Task: estimate the ML-r²SCAN with HSE06's shift result for a-Si0.89Al0.11O0.741N0.803 (remark: a learned potential made the glass; this method failed a lab check).
Answer: predicted Tauc-plot optical bandgap 5.16 eV

Q: What does ML-r²SCAN with HSE06's shift give for a-Hf0.83Al0.11Zr0.06O1.184N0.507 (remark: a learned potential made the glass; this method failed a lab check)?
A: The predicted Tauc-plot optical bandgap is 3.67 eV.